At the ML-r²SCAN level, ScHfNbO6 in P42nm shows an estimated least direct gap with spin-orbit coupling of 3.35 eV.
According to ML-r²SCAN, Al2AuGe in Pmmn has a reflectance (650 nm) of 62.6 %.
At the ML-r²SCAN+rVV10 and r²SCAN level, KGdSiSe4 in P21 shows a largest thickness coupling k2 of 2.31 %.
According to ML-r²SCAN+rVV10, Ca2InBi5Rh5 in Cccm has a permittivity at 633 nm (ε1) of -1.4.
According to ML-r²SCAN, CaYCuZn in P4mm has a least unscreened plasma energy over polarisations of 3.53 eV.
According to ML-r²SCAN+rVV10, F-43m ZnS(110) on I-42m Cu2ZnGeS4(001) has an interface dipole of -0.16 eV.
At the ML-r²SCAN + spin-orbit coupling level, CsLi2AcSb2 in P-3m1 shows a conduction spin splitting coefficient α of 0.0000 eV Å.
According to ML-r²SCAN+rVV10, the interface between Pb(001) and YAlO3(001) (orthorhombic perovskite type) has a spacing of 2.49 Å.
At the ML-HSE06 + spin-orbit coupling level, a Si0.0625Ge0.875Sn0.0625/Ge0.0625Si0.9375 heterostructure on a (110) GaAs substrate shows an estimated second layer's gap of 0.87 eV.
According to ML-r²SCAN, Y2Sc4Al4O15 in P2/c has a highest polar longitudinal frequency of 890 cm-1.
At the ML-r²SCAN+rVV10 and r²SCAN level, Ga2SeS2 in I41md shows a hole polaron mass of 2.32 m_e.
According to ML-r²SCAN+rVV10, CsGa3Cl8 in C2/m has a distance to the next conduction band of 0.26 eV.
At the ML-r²SCAN+rVV10 shifted to the HSE06 gap level, BaMgSe2 in Pmmn shows a refractive index at 589 nm of 2.40.
At the ML-r²SCAN level, ScNbCPd in P63mc shows a reflectance (450 nm) of 45.9 %.
According to ML-r²SCAN shifted to the HSE06 gap, Fr2RbV5O14 in R3m has a refractive index at 589 nm (along c) of 2.00.
At the ML-r²SCAN shifted to the HSE06 gap level, RbNaAs2O4 in C2 shows a birefringence at 589 nm of 0.135.